Formula & Space group & Theory & Remark & Result \\
\hline
Li$_3$CaAlSiF$_{12}$ & P-1 & ML-DFT (r2SCAN) & - & average electron effective mass 0.6 m0 \\
BaMgMo3O8 & P-1 & ML-r2SCAN+U+rVV10 & without LO-TO splitting & highest optical phonon frequency at Γ 708 1/cm \\